# Neural-network predictions for materials that may not exist

ML-r2SCAN, against HSE06's band edges run on BaTiO3 (Amm2), interstitial H finished: deepest defect transition level, from the nearer of the VBM and CBM = 0.33 eV
ML-r²SCAN run on HoTi₂CrIr (#13) (remark: 4f moments left out) finished: largest atom-resolved magnetic moment = 2.8 μ_B
ML-r²SCAN run on MgAlN (#129) finished: ε″(633 nm) = 5
ML-r²SCAN run on YNi5Al7 (Imm2) finished: real part of the dielectric function at 633 nm = -1